# A fitted model's guesses for real and hypothetical materials (not simulated directly)

With ML-DFT-r2SCAN, we obtain for ordered K₀.₂₅Na₀.₇₅I [Cmcm] an E_form of -1.49 eV atom⁻¹.

With ML-DFT-HSE06, we obtain for SrNi2(PO4)2 [R-3] a predicted band gap of 5.58 eV.

With ML-DFT-r2SCAN, we obtain for YSe [Fm-3m] a shear modulus of 34.6 GPa.

With ML-DFT-r2SCAN, we obtain for Na2Y2ScGaN2 [P31m] a B0 of 45.1 GPa.